Estimates for ideal, clean interfaces

Formula	Functional	Remark	Work of separation [J/m²]
F-43m CdS(100) on Pnma CaZrO3(010)	ML-predicted r²SCAN+rVV10	-	1.18
Pt2B(0001) (P63/mmc) on top of divanadium carbide (010) (Pbcn)	ML-predicted r²SCAN+rVV10	-	4.25
calcium stannate (010) (Pnma) on top of zinc selenide (100) (F-43m)	ML-predicted r²SCAN+rVV10	-	1.25
Pm-3m HfIr3(100) on I4/mmm Rb2HgO2(101)	ML-predicted r²SCAN+rVV10	this method failed a lab check: work of separation	1.65
P4/nmm InBi(001) on I41/amd TbVO4(110)	ML-predicted r²SCAN+rVV10	this method failed a lab check: work of separation	0.37
vanadium diboride (10-12) (P6/mmm) on top of CaZn2As2(0001) (P-3m1)	ML-predicted r²SCAN+rVV10	this method failed a lab check: work of separation	2.08
V3Ge(100) (Pm-3n) on top of strontium sulfide (100) (Fm-3m)	ML-predicted r²SCAN+rVV10	this method failed a lab check: work of separation	1.01
TbZn(100) (Pm-3m) on top of barium hydride iodide (001) (P4/nmm)	ML-predicted r²SCAN+rVV10	this method failed a lab check: work of separation	0.63
P63/mmc Lu(10-10) on Ibam Ba2ZnAs2(010)	ML-predicted r²SCAN+rVV10	this method failed a lab check: work of separation	1.15
K(110) on LaInO3(100) (orthorhombic perovskite structure)	ML-predicted r²SCAN+rVV10	this method failed a lab check: a work of adhesion's change between two substrates	0.9
beryllium(0001) (P63/mmc) on top of Cu3Au(100) (Pm-3m)	ML-predicted r²SCAN+rVV10	-	3.54
chromium monoboride (010) (Cmcm) on top of ScAlCO(10-11) (R-3m)	ML-predicted r²SCAN+rVV10	this method failed a lab check: work of separation	2.76
Fm-3m Cu(110) on P63/mmc Nb4AlC3(0001)	ML-predicted r²SCAN+rVV10	-	3.75
Pd7Se2(10-1) (P21/c) on top of V3Ge(100) (Pm-3n)	ML-predicted r²SCAN+rVV10	-	4.05
potassium magnesium hydride (110) (Pm-3m) on top of KSmS2(10-14) (R-3m)	ML-predicted r²SCAN+rVV10	-	0.53
Cu2HgSiS4(110) (Pmn21) on top of terbium phosphate (100) (I41/amd)	ML-predicted r²SCAN+rVV10	-	0.36